TiSi₃PtO₉ (P1) by ML-r2SCAN+U -> formation energy -2.67 eV atom⁻¹
Fe₉SbAs₂ (P4/mmm) by ML-DFT (r2SCAN) -> formation energy 0.05 eV atom⁻¹